A fitted model's guesses for possibly hypothetical materials (not first-principles results).

According to ML-r2SCAN, a largely disordered Sr gate on Al2O3, with 2 interfacial O atoms per nm² (remark: a learned potential made the glass) has a unrelaxed work of separation of 2.8 J/m².
At the ML-r²SCAN+rVV10 with HSE06 band edges level, La2O3 (0001) [P-3m1] on top of SiGe (110) [F-43m] shows a valence offset (film less substrate) of -3.4 eV.
According to ML-r²SCAN+rVV10, Sr2MgCd2Cl10 (#2) has a mean electron mass of 0.5 m_e.
At the ML-r²SCAN+rVV10 level, ordered SnTe0.5Se1.5 (#6) (remark: without LO-TO splitting) shows a top optical phonon of 231 cm-1.